Machine-learning estimates, not calculations

Compound; Space group; Case; Functional; Fixed-charge binding energy for Sn_Si(0) + Y_Si(0) → Sn_Si–Y_Si(0) [eV]
α-quartz SiO2; P3221; Sn_Si-Y_Si complex; estimated HSE06; 0.27